| compound | space group | case | functional | remark | result |
|---|---|---|---|---|---|
| Zn3O(SO4)2 | P21/m | Ni_i defect, at the allowed chemical potentials that minimize its formation energy | ML-r²SCAN with HSE06 band edges | further charges may be stable | defect formation energy E^f for a mid-gap Fermi level 2.01 eV |
| CdSe | F-43m | Na on Cd's site, in the growth that favours it most | ML-r²SCAN+rVV10 with HSE06 band edges | further charges may be stable | defect formation energy E^f for a mid-gap Fermi level 0.66 eV |
| Na3Be2ZnP3 | Cmcm | Si_P defect, at the allowed chemical potentials that minimize its formation energy | ML-r²SCAN with HSE06 band edges | further charges may be stable | defect formation energy E^f for a mid-gap Fermi level 1.09 eV |
| MgZnTiO4 | P4122 | Sr_i defect | an ML model of the study of a defect (r²SCAN, against HSE06's band edges) | further charges may be stable | ΔHf of the defect at EF = E_VBM + Eg/2 in its most favorable growth limit 3.22 eV |
| Er2O2Te | I4/mmm, #139 | antisite Er on the O sublattice, in the growth regime where the defect forms most readily | ML-r²SCAN with HSE06 band edges | further charges may be stable | defect formation energy E^f for a mid-gap Fermi level 4.39 eV |
| Rb2PtSe2 | Cmc21 | Pt on Rb's site, in the growth that favours it most | ML-r²SCAN with HSE06 band edges | further charges may be stable | defect formation energy E^f for a mid-gap Fermi level 1.69 eV |
| SrHfTeO6 | P312 | Te_Hf defect, at the allowed chemical potentials that minimize its formation energy | ML-r²SCAN with HSE06 band edges | further charges may be stable | defect formation energy E^f for a mid-gap Fermi level 0.39 eV |
| CsHoZnTe3 | Cmcm | Tb_Ho defect, at the allowed chemical potentials that minimize its formation energy | ML-r²SCAN+rVV10 with HSE06 band edges | further charges may be stable | defect formation energy E^f for a mid-gap Fermi level -0.06 eV |
| GeTc2O6 | P-31m | V_O defect, at the allowed chemical potentials that minimize its formation energy | ML-r²SCAN with HSE06 band edges | further charges may be stable | defect formation energy E^f for a mid-gap Fermi level 2.00 eV |
| ordered Bi2Se1.5S1.5 | P21/m | V_Se defect, at the allowed chemical potentials that minimize its formation energy | ML-r²SCAN+rVV10 with HSE06 band edges | further charges may be stable | defect formation energy E^f for a mid-gap Fermi level 0.21 eV |
| CaMgGaTaO6 | Pc | Nd_Ca defect, at the allowed chemical potentials that minimize its formation energy | ML-r²SCAN with HSE06 band edges | further charges may be stable | defect formation energy E^f for a mid-gap Fermi level -0.75 eV |
| ordered Hg0.125Cd0.875Se | F-43m | H_i defect, at the allowed chemical potentials that minimize its formation energy | ML-r²SCAN+rVV10 with HSE06 band edges | further charges may be stable | defect formation energy E^f for a mid-gap Fermi level 1.20 eV |
| AgVO3·H2O | Pnma | C_O defect, at the allowed chemical potentials that minimize its formation energy | ML-r²SCAN+rVV10 with HSE06 band edges | further charges may be stable | defect formation energy E^f for a mid-gap Fermi level 6.98 eV |
| ordered ZnTe0.5Se0.5 | R3m | Ge_Te defect | an ML model of the study of a defect (r²SCAN+rVV10, against HSE06's band edges, with one trapped carrier's self-interaction removed) | further charges may be stable | ΔHf of the defect at EF = E_VBM + Eg/2 in its most favorable growth limit 1.77 eV |
| BaTiO3 | R3m | H_i defect, at the allowed chemical potentials that minimize its formation energy | ML-r²SCAN with HSE06 band edges | further charges may be stable | defect formation energy E^f for a mid-gap Fermi level 0.61 eV |
| BaSr2AlO4I | I4/mcm | La_Sr defect, at the allowed chemical potentials that minimize its formation energy | ML-r²SCAN with HSE06 band edges | further charges may be stable | defect formation energy E^f for a mid-gap Fermi level -0.51 eV |
| MgV2O4 | Pbcm | Cu on Mg's site, in the growth that favours it most | ML-r²SCAN with HSE06 band edges | further charges may be stable | defect formation energy E^f for a mid-gap Fermi level 0.67 eV |
| Cu2Al2Se3S | C2 | F_Se defect | an ML model of the study of a defect (r²SCAN, against HSE06's band edges) | further charges may be stable | ΔHf of the defect at EF = E_VBM + Eg/2 in its most favorable growth limit 2.19 eV |
| HgMg2Te2S | Cmc21 | Ge_Mg defect, at the allowed chemical potentials that minimize its formation energy | ML-r²SCAN+rVV10 with HSE06 band edges | further charges may be stable | defect formation energy E^f for a mid-gap Fermi level 0.76 eV |
| Li2CaNb4O8 | P2/m | La_Ca defect, at the allowed chemical potentials that minimize its formation energy | ML-r²SCAN with HSE06 band edges | further charges may be stable | defect formation energy E^f for a mid-gap Fermi level 1.19 eV |
| Ba6Nd2Ga4O15 | C2 | Nd_Ba defect, at the allowed chemical potentials that minimize its formation energy | ML-r²SCAN with HSE06 band edges | further charges may be stable | defect formation energy E^f for a mid-gap Fermi level -0.41 eV |
| MgHgSi2As4 | I-4 | N_i defect | an ML model of the study of a defect (r²SCAN, against HSE06's band edges) | further charges may be stable | ΔHf of the defect at EF = E_VBM + Eg/2 in its most favorable growth limit 3.41 eV |
| Zn15PtSn8O32 | C2/m | H_i defect, at the allowed chemical potentials that minimize its formation energy | ML-r²SCAN with HSE06 band edges | further charges may be stable | defect formation energy E^f for a mid-gap Fermi level 0.38 eV |
| ordered MgSe0.5S0.5 | P3m1 | Sb_S defect, at the allowed chemical potentials that minimize its formation energy | ML-r²SCAN with HSE06 band edges | further charges may be stable | defect formation energy E^f for a mid-gap Fermi level 1.63 eV |